Estimated by a model fitted to DFT

film of TiAl3 (112) (I4/mmm) on CoSn2 (101) (I4/mcm) / ML-predicted r2SCAN+rVV10 / work of separation (WoS) 2.09 J/m²
film of La (100) (Fm-3m) on MoP (10-10) (P-6m2) / ML-predicted r2SCAN+rVV10 / work of separation (WoS) 3.58 J/m²